Task: estimate the ML-DFT (r2SCAN) result for orthorhombic Pt2HfSi (#63).
Answer: predicted band-gap energy 0.00 eV